Surrogate-model predictions

The Fe-O pair (Fe_i–O_i) in corundum (Al2O3) was studied in surrogate hybrid DFT (HSE06) (remark: shallow levels aren't counted), where its (-1/-2) thermodynamic transition level above the valence band edge equals 6.01 eV.

Sr on the Si site next to interstitial vanadium in 4H-SiC was studied in estimated hybrid DFT (HSE06) (remark: shallow levels aren't counted), where its (+1/0) thermodynamic transition level above the valence band edge equals 1.55 eV.

The Ag-Sn pair (Ag_In–Sn_In) in bixbyite In2O3 (space group No. 206) was studied in surrogate hybrid DFT (HSE06), where its pairing energy (isolated defects minus complex) for Ag_In^{-1} + Sn_In^{+1} → (Ag_In–Sn_In)^{0} equals 0.54 eV.

Within ML-predicted hybrid DFT (HSE06), F on Te's site next to W on Zn's site in ZnTe (space group F-43m) (remark: shallow levels aren't counted) is found to have a (+2/+1) thermodynamic transition level above the valence band edge of 0.47 eV.

Within ML-predicted DFT (r2SCAN), Fe migration by the interstitial mechanism in TiO2 (space group P42/mnm) (rutile, charge +2) is found to have a migration barrier of 0.95 eV.

Within surrogate hybrid DFT (HSE06), the La-Zr pair (La_Ga–Zr_Ga) in monoclinic Ga2O3 is found to have a pairing energy (isolated defects minus complex) for La_Ga^{+1} + Zr_Ga^{+1} → (La_Ga–Zr_Ga)^{+2} of -0.12 eV.

Se_i diffusion in bixbyite Sc2O3 (q = +2) was studied in surrogate hybrid DFT (HSE06), where its migration barrier equals 1.62 eV.

Within ML-hybrid DFT (HSE06), Ti on B's site next to interstitial Co in cubic BAs (space group F-43m) is found to have a pairing energy (isolated defects minus complex) for E_F at the VBM of -0.24 eV.

Within surrogate DFT (r2SCAN), Ga migration by the interstitial mechanism in ZrO2 (space group P42/nmc) (tetragonal, charge -1) is found to have a migration barrier of 1.2 eV.

Within ML-estimated hybrid DFT (HSE06), the Fe-Mn pair (Fe_Ga–Mn_Ga) in GaN is found to have a pairing energy (isolated defects minus complex) for E_F at the VBM of 0.06 eV.

Within surrogate hybrid DFT (HSE06), the Li-Mn pair (Li_Hf–Mn_i) in ferroelectric orthorhombic HfO2 is found to have a pairing energy (isolated defects minus complex) for Li_Hf^{-3} + Mn_i^{+1} → (Li_Hf–Mn_i)^{-2} of 1.71 eV.

Within ML-estimated hybrid DFT (HSE06), the P-Mn pair (P_Si–Mn_i) in Si is found to have a pairing energy (isolated defects minus complex) for neutral defects of 0.38 eV.